Surrogate-model predictions

Calculations on Nb on Ga's site next to Si on Ga's site in CuAu-I ordered InGaAs2 (P-4m2) (an ordered alloy) with surrogate HSE06 yield an E_b (Fermi level at the conduction band minimum, energy released on pairing) of 0.06 eV.
With estimated HSE06, we obtain for Cl on N's site next to Na on Al's site in wurtzite AlN (P63mc) (remark: shallow levels aren't counted) a (+/2+) thermodynamic transition level above the valence band edge of 0.36 eV.
Calculations on a nearest-neighbor V(Si)–Co(i) pair in elemental silicon with ML-HSE06 (remark: shallow levels aren't counted) yield an acceptor ionization energy (−/0) of 0.68 eV.
Calculations on Hf migration by the interstitial mechanism in CdTe (F-43m) (zinc-blende, charge +1) with ML-predicted r2SCAN yield a migration barrier of 1.25 eV.